{"formula": "film of W5Si3 on AlGaSb2(001)", "xc": "ML-r2SCAN with HSE06 band edges", "remark": "this method failed a lab check", "n-type barrier height [eV]": 0.49}
{"formula": "(113)-oriented Ca2NbSb6As2Pd3Rh12 surface", "sg": "P-4m2", "xc": "ML-DFT-PBEsol", "γ_surf [J/m2]": 1.32}
{"formula": "HfTh3Ge2As4Rh6", "sg": "Pmn21", "xc": "ML-DFT-r2SCAN", "average linear thermal expansion coefficient at 300 K [10⁻⁶/K]": 9.4}
{"formula": "K2PuSnS4", "sg": "P2/m", "xc": "ML-r2SCAN+rVV10", "hole effective mass m_h* [m_e]": 1.16}
{"formula": "La2Cu3Ni4Ga3", "sg": "P6/mmm", "xc": "ML-DFT-r2SCAN", "ΔE_f [eV per atom]": -0.39}
{"formula": "manganese (Mn)", "sg": "Fm-3m", "case": "Cu at infinite dilution", "xc": "ML-DFT-r2SCAN", "enthalpy of dissolution of the solute from its elemental form [eV]": 0.03}
{"formula": "Mn2Cd3Tc5F30", "sg": "P2_1", "xc": "ML-DFT-r2SCAN", "hole effective mass m_h* [m_e]": 38}
{"formula": "Au(111) on GeO2(101) (rutile structure)", "xc": "ML-r2SCAN+rVV10", "remark": "this method failed a lab check", "W_sep [J/m2]": 0.77}